Estimates for ideal, clean interfaces

Crystal; Method; Remark; Ideal work of separation [J/m²]
cubic TbNiSb(100) on cubic Hg₃S₂Cl₂(100); ML-estimated r2SCAN+rVV10; -; 1.7
triclinic HfZrO₄(001) [baddeleyite (001)] on monoclinic ScNbO₄(110); ML-estimated r2SCAN+rVV10; -; 1.6
tetragonal Sn(101) on trigonal MgAl₂C₂(0001); ML-estimated r2SCAN+rVV10; this method failed a lab check: work of separation; 1
interface between In(101) and Ta-terminated tungsten carbide-type TaN(10−11); ML-estimated r2SCAN+rVV10; this method has passed no lab check, and failed one on pairs that react; 2.8